Sn (100)/B2O3 (01−11)
functional: ML-r2SCAN+rVV10 with HSE06 band edges
Φ_Bn: 3.02 eV

P63/mmc Ru(0001) on I-4 ZnIn2Te4(001), fit 2
functional: ML-r2SCAN+rVV10 with HSE06 band edges
remark: this method failed a lab check
Φ_Bn: 0.63 eV

Re (0001)/Ta2Si (101)
functional: ML-r2SCAN+rVV10
remark: this method failed a lab check
work of separation W_sep: 5.00 J/m²

Br6MgMn (C2, no. 5)
functional: ML-r2SCAN+U+rVV10
effective mass of a hole (m*_h): 1.88 m_0